Output of a DFT surrogate for known or invented materials (not calculations):

a Sr$_{2}$Pd$_{7}$ZnP$_{3}$(114) slab (I$\bar{4}$m2, No. 119) was studied in ML-r2SCAN, where its work function equals 3.96 eV.

a-Al$_{0.6}$Ba$_{0.4}$O$_{1.7}$ on a Ge substrate was studied in ML-r2SCAN with hybrid band edges (remark: a learned potential made the glass; this method failed a lab check), where its conduction-band offset (Al$_{0.6}$Ba$_{0.4}$O$_{1.7}$ minus Ge) equals 2.85 eV.

Within ML-HSE06, a Ga$_{\mathrm{N}}$ center in CuSCN (R3m, No. 160) (remark: further charges may be stable) is found to have a transition level ε(0/−) measured from the VBM of 1.59 eV.

Within ML-r2SCAN+rVV10, the K(110)–MgWO$_{4}$(010) (wolframite type) interface (remark: this method failed a lab check) is found to have an interface separation energy of 0.52 J/m^2.

KZnCuP$_{16}$ (R3, No. 146) was studied in ML-r2SCAN+rVV10 (remark: without LO-TO splitting), where its highest Γ-point phonon frequency equals 485 cm-1.

Within ML-r2SCAN, La$_{4}$Pt$_{2}$O (I4/mmm, No. 139) is found to have a bulk modulus K of 77 GPa.

VSb$_{2}$ in contact with 4H-SiC(0001) was studied in ML-r2SCAN, where its specific interfacial energy equals 1.63 J/m^2.

Within ML-HSE06, NiAsO$_{3}$ (P$\bar{3}$1m, No. 162) is found to have an estimated energy band gap of 3.72 eV.

a-S$_{0.43}$Ge$_{0.3}$Se$_{0.27}$ was studied in ML-r2SCAN+rVV10 (remark: a learned potential made the glass), where its volumetric mass density equals 3.18 g/cm3.

A neutral V$_{\mathrm{O}}$ center in CsLaTiO$_{4}$ (P4/nmm, No. 129) (in the oxygen-rich limit) was studied in ML-r2SCAN, where its energy of formation equals 5.63 eV.

Within ML-r2SCAN+rVV10 with HSE06 band edges, Fm-3m LaS(100) on Pbam Ca2SnO4(010) (remark: this method failed a lab check) is found to have an electron injection barrier of 0.38 eV.

ZnSi$_{2}$SnPo$_{2}$Ge$_{2}$O$_{12}$ (R3, No. 146) was studied in ML-r2SCAN+U, where its estimated energy band gap equals 2.06 eV.